These notes report only estimates from a machine-learned model of what the named methods would give, not calculations or measurements. Some random noise has been added.

The relaxed work of separation (impurity left on the energetically preferred surface) for Pd(111) on CrB-type VB(111) with 3/4 ML of C where the two meet (remark: not checked against measurements), according to estimated r2SCAN, is 2.2 J/m².
With the estimated r2SCAN+rVV10 functional, the relaxed work of adhesion for a layer of CuPd(110) on a substrate of rhombohedral perovskite-type LaAlO3(10-14) with H at a coverage of 0.50 ML sandwiched between them (remark: this method failed a lab check: a work of adhesion's change between two substrates) works out to 1.3 J/m².
The predicted relaxed separation energy per unit area for the NiAl(110)/N-ended ε-Fe2N-type Ta2N(-12-11) boundary decorated with 8.8e14 B atoms per square centimetre (remark: this method has passed no lab check, and failed one on pairs that react), using estimated r2SCAN+rVV10, is 3.6 J/m².
For CuAu(101) bonded to B-ended NbB2(0001) (aluminium diboride structure) with Zr at an areal density of 10.0 nm^-2 in between (remark: not checked against measurements), the interfacial work of separation (both surfaces relaxed, impurity retained by the one that binds it more strongly) at the estimated r2SCAN level of theory is about 3.1 J/m2.
The estimated r2SCAN data give the relaxed work of separation for spinel-type ZnAl2O4(001) coated with Rh(001), with an amount of P equivalent to 1/4 ML at the boundary (remark: not checked against measurements) as 0.9 J/m².
As for Au(111) on fluorite-type SrF2(111) with 1.1e15 atoms/cm² of B where the two meet (remark: not checked against measurements), the relaxed film-substrate work of separation with estimated r2SCAN comes out at 0.2 J/m².
For a layer of Al3Sc(111) on a substrate of Al-ended 211 MAX-type V2AlC(0001) with Si at 1/2 monolayer coverage sandwiched between them (remark: this method has passed no lab check, and failed one on pairs that react), the separation energy per unit area (after relaxation, impurity kept on the side that minimizes the energy) at the estimated r2SCAN+rVV10 level of theory is 1.78 J/m2.
This section concerns the Cu(111)/MoO2(010) (tugarinovite structure) interface after the addition of 8.7 atoms of C per square nanometre (remark: this method has passed no lab check, and failed one on pairs that react), whose work of separation (relaxed, with the impurity staying on whichever surface gives the lower energy) in estimated r2SCAN+rVV10 is 0.7 J/m².
Next is NiAl(110) on fluorite-type CoSi2(111) with a sheet density of 1.0e15 Cl atoms per cm² between them (remark: not checked against measurements), where estimated r2SCAN puts the relaxed work of adhesion at 0.4 J/m2.
For Rh(111)/IrO2(101) (rutile structure) with an amount of B equivalent to 1/4 ML between film and substrate (remark: not checked against measurements), we find the estimated r2SCAN relaxed work of separation (impurity left on the energetically preferred surface) to be 2.2 J/m².
Note that the estimated r2SCAN+rVV10 impurity-modified work of separation for NiAl(110) bonded to HfN(001) (rock salt structure) with Cl at 8.7 atoms per nm² in between (remark: this method has passed no lab check, and failed one on pairs that react) is about 0.5 J/m².
Estimated r2SCAN | the Ni(001)/SrO-ended cubic perovskite-type SrTiO3(001) interface after the addition of 0.62 ML of S (remark: not checked against measurements) | work of separation (relaxed separated slabs minus the joined interface, per unit area, with the impurity on its preferred side) | 0.31 J/m2
The table lists the estimated r2SCAN relaxed work of separation (impurity left on the energetically preferred surface) for Ba(110) in contact with Zr-ended aluminium diboride-type ZrB2(0001) across an interface containing 8.7 atoms of O per square nanometre (remark: not checked against measurements) as about 1.4 J/m2.
With estimated r2SCAN+rVV10, the relaxed separation work for the K(110)/GaN(10-10) (wurtzite structure) stack with P at 3.5 atoms per nm² between the layers (remark: this method failed its lab check) is 0.9 J/m².
